Rough figures, taken from calculations and perturbed at random

- BN (F-43m), O on N's site next to interstitial H: approximate HSE06 E<sub>bind</sub> ((O<sub>N</sub>–H<sub>i</sub>)[0] formed from O<sub>N</sub>[+1] + H<sub>i</sub>[-1], positive means attraction) 2.67 eV
- baddeleyite (ZrO<sub>2</sub>), pair made of a C-on-O substitution and a Ca-on-Zr substitution: approximate HSE06 E<sub>bind</sub> ((C<sub>O</sub>–Ca<sub>Zr</sub>)[-1] formed from C<sub>O</sub>[+1] + Ca<sub>Zr</sub>[-2], positive means attraction) 1.11 eV